README: all listed values are machine-learned estimates of what the stated method would give and should not be cited as calculations or measurements. Some random noise has been added.

The table lists the ML-estimated HSE06 neutral binding energy (referenced to the two isolated neutral defects, positive if pairing is favoured) for Mg at a site normally held by Ga adjacent to the Sr-on-In substitution in InGaAs2 as 0.7 eV.
We consider O at an interstitial site located at the SiGe(001)/Mo boundary (remark: an idealized interface), for which the ML-estimated r2SCAN bulk-to-interface segregation energy is -1.9 eV.
We report the ML-estimated HSE06 pair binding energy (energy of the isolated neutral defects minus that of the neutral pair) for the Cl_Te substitutional defect adjacent to a single Pt interstitial in zinc-blende CdTe as 0.55 eV.
When the Nb-on-W substitution immediately neighbouring Zr substituting for W in monolayer WSe2 (remark: all defects neutral) is treated with ML-estimated HSE06, the defect-pair binding energy is 0.7 eV.
ML-estimated HSE06 total binding energy (fully separated minus clustered, neutral charge states throughout) for a monovacancy with two Sb substituted in its first shell in germanium: about 3.54 eV.
